Crystal & Space group & Functional & Predicted band gap [eV] \\
\hline
Ba2 Cl1 Cr1 O4 & Pbcm & ML-HSE06 & 2.50 \\
Ge2 Ir3 S9 Sc1 & P2$_1$/m & ML-HSE06 & 1.47 \\